| crystal | functional | remark | density (d) [g/cc] |
|---|---|---|---|
| amorphous Ge25Ga15As5Se55 | ML-r2SCAN+rVV10 | a learned potential made the glass | 4.67 |
| Ba<sub>29.8</sub>Si<sub>15.3</sub>O<sub>43.9</sub>N<sub>11</sub> glass | ML-r2SCAN+rVV10 | a learned potential made the glass | 4.92 |
| aluminum silicon tantalum oxide glass (Al<sub>0.57</sub>Si<sub>0.35</sub>Ta<sub>0.08</sub>O<sub>1.755</sub>) | ML-r2SCAN+rVV10 | a learned potential made the glass | 3.26 |
| Se-Sb-As-S glass (26 at.% Sb, 14 at.% As and 5 at.% S, balance Se) | ML-r2SCAN+rVV10 | a learned potential made the glass | 4.89 |
| amorphous Nb68Si32 oxynitride with 15% N | ML-r2SCAN+rVV10 | a learned potential made the glass | 3.92 |
| amorphous Ti63Ta25Zr12 | ML-DFT (r2SCAN) | a learned potential made the glass | 7.83 |
| Se-Pb-Ge-Sn glass (13 at.% Pb, 12 at.% Ge and 11 at.% Sn, balance Se) | ML-r2SCAN+rVV10 | a learned potential made the glass | 5.20 |
| In-W-Si-O glass (cation ratio In:W:Si = 76:19:5) | ML-r2SCAN+rVV10 | a learned potential made the glass | 6.74 |
| Sb-Se-Ge glass (30 at.% Se and 23 at.% Ge, balance Sb) | ML-r2SCAN+rVV10 | a learned potential made the glass | 5.51 |
| Hf<sub>31.7</sub>Ti<sub>4.3</sub>O<sub>48</sub>N<sub>16</sub> glass | ML-r2SCAN+rVV10 | a learned potential made the glass | 9.24 |
| Mg<sub>41.2</sub>Sr<sub>16</sub>O<sub>14.1</sub>N<sub>28.7</sub> glass | ML-r2SCAN+rVV10 | a learned potential made the glass | 3.35 |
| glassy Mo-B-W (39 at.% B and 6 at.% W, balance Mo) | ML-DFT (r2SCAN) | a learned potential made the glass | 9.37 |
| amorphous Ni55Al45 oxide | ML-r2SCAN+rVV10 | a learned potential made the glass | 4.28 |
| glassy In-Al-Ni (25 at.% Al and 13 at.% Ni, balance In) | ML-DFT (r2SCAN) | a learned potential made the glass | 6.17 |
| Se-Si-Te glass (37 at.% Si and 24 at.% Te, balance Se) | ML-r2SCAN+rVV10 | a learned potential made the glass | 3.61 |
| Te-Ge-Sn glass (23 at.% Ge and 4 at.% Sn, balance Te) | ML-r2SCAN+rVV10 | a learned potential made the glass | 5.51 |